Sr3Pd4P4 (Immm), neutral P vacancy, P-rich by ML-r2SCAN meta-GGA → defect formation energy 2.11 eV